Output of a DFT surrogate for materials that may not exist (not calculations):

Q: What does ML-r2SCAN+rVV10 give for non-crystalline C$_{0.69}$H$_{0.31}$ (mass density 2.551 g cm⁻³) (remark: a learned potential made the glass)?
A: The formation energy is 0.34 eV atom⁻¹.

Q: What does ML-r2SCAN+rVV10 give for non-crystalline Si$_{64}$Sb$_{26}$Mo$_{10}$ (remark: a learned potential made the glass)?
A: The formation energy is 0.24 eV atom⁻¹.

Task: estimate the ML-r2SCAN+rVV10 result for non-crystalline B$_{2}$O$_{3}$/ZrO$_{2}$-doped SiO$_{2}$ (8.1 mol% B$_{2}$O$_{3}$ and 5.4 mol% ZrO$_{2}$) (remark: a learned potential made the glass).
Answer: formation energy -2.94 eV atom⁻¹

Q: What does ML-r2SCAN meta-GGA give for a-W$_{42}$Hf$_{30}$Ti$_{28}$ (remark: a learned potential made the glass)?
A: The formation energy is 0.21 eV atom⁻¹.